ML estimates for possibly hypothetical materials (not first-principles results)

LiZnN(110)/CaPtO3(110) junction / ML-r²SCAN+rVV10 with HSE06 band edges / valence offset (film less substrate) 0.59 eV